Machine-learning estimates, not calculations

crystal & symmetry & system & functional & complex binding energy (energy cost of separating the pair) for $\mathrm{K_{Si}}^{+}$ + $\mathrm{S_{O}}^{0}$ → ($\mathrm{K_{Si}}$-$\mathrm{S_{O}}$)$^{+}$ [eV] \\
\hline
α-quartz SiO2 & P3221 & K on Si's site next to S on O's site & ML-estimated HSE06 & 5.26 \\